# Machine-learning estimates (not first-principles results)

Calculations on a-Si0.07C0.93 (ρ = 3.102 g/cm³) with ML-r2SCAN+rVV10 (remark: a learned potential made the glass) yield a Young modulus of 598 GPa. Calculations on orthorhombic SrSc2Nb2O9 [Cmc21] with ML-DFT-r2SCAN (remark: without LO-TO splitting) yield a maximum zone-center phonon frequency (no LO-TO splitting) of 867 1/cm. With ML-vdW-DF-cx, we obtain for Y2N2Te5 [P-3m1] a predicted VBM–CBM gap of 0.00 eV. Calculations on TiLiW2 [F-43m] with ML-DFT-r2SCAN yield a G of 52 GPa.